Surrogate-model predictions

ML-DFT (r2SCAN) predicts that Co migration by the interstitial mechanism in Si in Fd-3m (diamond-cubic, charge +2) has a migration barrier of 0.62 eV.
ML-estimated DFT (r2SCAN) predicts that Co migration by the interstitial mechanism in Al2O3 in R-3c (corundum, charge 0) has a migration barrier of 1.82 eV.
ML-DFT (r2SCAN) predicts that v_Zn-mediated Fe_Zn diffusion in ZnSe in F-43m (zinc-blende, q = 0) has a migration barrier of 1.49 eV.
ML-predicted DFT (r2SCAN) gives Cu migration by the interstitial mechanism in SiGe in F-43m (ordered zinc-blende, charge -1) a migration barrier of 0.62 eV.
estimated DFT (r2SCAN) predicts that v_N-mediated Br_N diffusion in AlN in P6_3mc (wurtzite, q = +3) has a migration barrier of 4.48 eV.
ML-estimated hybrid DFT (HSE06) gives v_Si-mediated Mn_Si diffusion in SiC in F-43m (3C, q = -1) a migration barrier of 4.64 eV.
ML-predicted DFT (r2SCAN) predicts that Ti migration by the interstitial mechanism in InP in F-43m (zinc-blende, charge 0) has a migration barrier of 1.17 eV.
surrogate DFT (r2SCAN) gives titanium diffusing interstitially in SnO2 in P4_2/mnm (rutile, q = +2) a migration barrier of 1.12 eV.
surrogate DFT (r2SCAN) predicts that silicon diffusing interstitially in GaSb in F-43m (zinc-blende, q = -2) has a migration barrier of 0.85 eV.
surrogate DFT (r2SCAN) predicts that Sn migration by the vacancy mechanism in CaF2 in Fm-3m (fluorite-type, on Ca's site, paired with a vacancy of Ca, charge 0) has a migration barrier of 2.4 eV.
ML-predicted DFT (r2SCAN) gives Mn migration by the interstitial mechanism in BAs in F-43m (zinc-blende, charge +3) a migration barrier of 2.13 eV.
ML-estimated hybrid DFT (HSE06) predicts that v_O-mediated Cl_O diffusion in Sc2O3 in Ia-3 (bixbyite, q = +3) has a migration barrier of 1.88 eV.